ML estimates for real and hypothetical materials (not simulated directly).

non-crystalline Pb–Bi–O (23.2 at.% Pb, 21.4 at.% Bi and 55.4 at.% O); ML-DFT-r2SCAN (remark: a learned potential made the glass); low-frequency dielectric constant 21.0
Te5Ge3 [I4/mcm]; ML-DFT-r2SCAN; mean linear CTE at 300 K 17.5 ppm/K